tetragonal zinc silicon arsenide (110) with a cubic zinc selenide (110) overlayer
functional: ML-r²SCAN+rVV10 with HSE06 band edges
E_v(ZnSe) - E_v(ZnSiAs₂): -0.90 eV

amorphous Sb11Se73S16
functional: ML-r²SCAN with HSE06's shift
remark: a learned potential made the glass; this method failed a lab check
estimated Tauc bandgap E_g: 1.39 eV

zinc sulfide (001) covered by yttrium dicarbide
functional: ML-DFT (r2SCAN)
interfacial energy: -1.04 J m-2

Y3Si5 on CdTe(001)
functional: ML-DFT (r2SCAN)
interfacial energy: -0.09 J m-2

tetragonal ditungsten boride (001) on tetragonal zinc silicon arsenide (110), lattice match 2
functional: ML-r²SCAN+rVV10 with HSE06 band edges
remark: this method failed a lab check
electron injection barrier: 0.83 eV

magnesium orthogermanate (Mg₂GeO₄) [R3̄]
functional: ML-r²SCAN, quasi-harmonic to first order
r2SCAN-calculated average linear thermal expansivity at T = 300 K: 1.6 ppm/°C

cadmium indium nickel selenide (Cd₂In₂NiSe₆) [P3̄m1], at 300 K
functional: ML-r²SCAN+rVV10
isotope-pure lattice thermal conductivity (LTC): 2.00 W/(m K)

Sc5P4Se [Immm], (010) surface
functional: ML-RPBE
RPBE adsorption energy of N: 0.62 eV

monoclinic niobium diantimonide (001) on trigonal ThCu₂P₂(0001)
functional: ML-r²SCAN+rVV10 with HSE06 band edges
remark: this method failed a lab check
electron injection barrier: -0.06 eV

RbNa₃SiO₄ [P1̄]
functional: ML-hybrid DFT (HSE06)
estimated VBM–CBM gap: 5.03 eV

lithium strontium phosphide (LiSrP) [P6₃/mmc], (101̄3) facet
functional: ML-DFT (r2SCAN)
E_surf: 0.82 J m-2

manganese chromium tantalum oxide (Mn₂CrTaO₈) [P1̄]
functional: ML-r²SCAN and HSE06
static relative permittivity: 22.6

amorphous Si-Hf-O (cation ratio Si:Hf = 60:40)
functional: ML-DFT (r2SCAN)
remark: a learned potential made the glass
static dielectric constant ε_0: 7.6

Tl₄PoO₅ [I4/m]
functional: ML-DFT (r2SCAN)
conduction-band effective mass: 0.43 m_0

Co-Pt compound Co₂Pt₃ [I4/mmm], (116) facet
functional: ML-DFT (r2SCAN)
work function φ: 5.05 eV

ZrTi₆Cr₂SiSe₁₃ [C2]
functional: ML-DFT (PBEsol)
estimated VBM–CBM gap: 0.00 eV

Tm-Zr-Al compound TmZr₃Al₈ [R3m]
functional: ML-DFT (r2SCAN)
shear modulus of elasticity: 96 GPa

Sc2GeSe [I4/mmm]
functional: ML-DFT (r2SCAN)
shear modulus of elasticity: 52 GPa

Ti6MnRh5 [Cmmm]
functional: ML-DFT (r2SCAN)
estimated VBM–CBM gap: 0.00 eV

amorphous hafnium zinc silicon oxide (Hf₀.₅₁Zn₀.₄Si₀.₀₉O₁.₆)
functional: ML-r²SCAN+rVV10
remark: a learned potential made the glass
E: 119 GPa

cesium potassium iridium oxide (Cs₂K₂IrO₄) [P1̄]
functional: ML-DFT (r2SCAN)
conduction-band effective mass: 15.6 m_0

calcium chloride hydroxide (Ca(OH)Cl) [P6₃mc]
functional: ML-DFT (r2SCAN)
estimated VBM–CBM gap: 6.00 eV

amorphous Se-Sn-As (26 at.% Sn and 24 at.% As, balance Se)
functional: ML-r²SCAN+rVV10
remark: a learned potential made the glass
E: 22.3 GPa

bilayer PdAsSe
functional: ML-r²SCAN+rVV10
remark: this method failed a lab check
energy per unit area required to separate the layers: 0.461 J m-2